ML estimates for possibly hypothetical materials (not calculations):

## Hf3Ni on SiO2
ML-r2SCAN results
remark: a learned potential made the glass; this method failed a lab check
effective workfunction Φ_eff: 3.68 eV

## Sn3Re on SiO2
ML-r2SCAN results
remark: a learned potential made the glass; this method failed a lab check
effective workfunction Φ_eff: 4.20 eV

## CdPt on SiO2
ML-r2SCAN results
remark: a learned potential made the glass; this method failed a lab check
effective workfunction Φ_eff: 3.96 eV

## PtTl on Al2O3
ML-r2SCAN results
remark: a learned potential made the glass; this method failed a lab check
effective workfunction Φ_eff: 4.10 eV

## crystalline Zr3ScN4 on amorphous HfO2
ML-r2SCAN results
remark: a learned potential made the glass; this method failed a lab check
effective workfunction Φ_eff: 3.40 eV

## NbSi on amorphous HfO2
ML-r2SCAN results
remark: a learned potential made the glass; this method failed a lab check
effective workfunction Φ_eff: 3.94 eV

## crystalline Al3Y on HfO2, interfacial oxygen 4.5 nm⁻²
ML-r2SCAN results
remark: a learned potential made the glass; this method failed a lab check
effective workfunction Φ_eff: 3.46 eV

## crystalline MoNbN2 on HfSiO4, interfacial oxygen 4.5 nm⁻²
ML-r2SCAN results
remark: a learned potential made the glass; this method failed a lab check
effective workfunction Φ_eff: 5.32 eV

## Os3Ru on Al2O3
ML-r2SCAN results
remark: a learned potential made the glass; this method failed a lab check
effective workfunction Φ_eff: 4.58 eV

## Ga3Zr on ZrO2
ML-r2SCAN results
remark: a learned potential made the glass; this method failed a lab check
effective workfunction Φ_eff: 3.91 eV

## crystalline HfZrN2 on SiO2
ML-r2SCAN results
remark: a learned potential made the glass; this method failed a lab check
effective workfunction Φ_eff: 4.47 eV

## W3Mg on amorphous HfO2 with 7 O/nm² between them
ML-r2SCAN results
remark: a learned potential made the glass; this method failed a lab check
effective workfunction Φ_eff: 3.69 eV

## AlW on Al2O3, interfacial oxygen 4.5 nm⁻²
ML-r2SCAN results
remark: a learned potential made the glass; this method failed a lab check
effective workfunction Φ_eff: 4.02 eV

## HfSr on HfO2
ML-r2SCAN results
remark: a learned potential made the glass; this method failed a lab check
effective workfunction Φ_eff: 3.26 eV

## crystalline YHf on ZrO2, interfacial oxygen 2 nm⁻²
ML-r2SCAN results
remark: a learned potential made the glass; this method failed a lab check
effective workfunction Φ_eff: 3.44 eV

## Si3Pt on HfO2
ML-r2SCAN results
remark: a learned potential made the glass; this method failed a lab check
effective workfunction Φ_eff: 3.74 eV